AgCu2Sr8 [C2/m] / ML-DFT (r2SCAN) / ħω_p 2.2 eV
Nb2ZrN2 [P6_3/mmc] / ML-DFT (r2SCAN) / ħω_p 3.7 eV
MnCaSiB2 [I-4m2] / ML-DFT (r2SCAN) / ħω_p 3.1 eV
InNi5Sr [R-3m] / ML-DFT (r2SCAN) / ħω_p 3.1 eV